Provenance: each value below was estimated by a machine-learned model emulating the named method, and none was calculated or measured. Some random noise has been added.

For the binding energy (energy released when two neutral defects form a neutral pair) of vanadium at an interstitial site paired with substitutional Zr at nearest-neighbour distance in silicon, ML-HSE06 yields about 1.82 eV.
The table lists the ML-HSE06 neutral-interstitial binding energy for interstitial O added to a cluster of three N substituted next to a vacancy in silicon as about 1.36 eV.
In this work, the total neutral-cluster binding energy for the SnAs3V cluster in germanium at the ML-HSE06 level is about 4.9 eV.
With ML-HSE06, the neutral-pair binding energy (positive when the pair is more stable than its separate neutral parts) for Ca occupying one Ge site and a substitutional Al atom in adjacent positions in the germanium lattice is 0.6 eV.
The short answer is that the ML-HSE06 defect-defect binding energy for Se occupying one Si site and one Ba atom in place of a host Ge atom side by side in SiGe (remark: all defects neutral) is about 2.5 eV.
Q: What is the ML-HSE06 neutral-pair binding energy (positive when the pair is more stable than its separate neutral parts) for Be at a site normally held by Si and the Mn_i defect side by side in SiGe, ordered as zinc blende (the real alloy is random)? A: 1.8 eV.
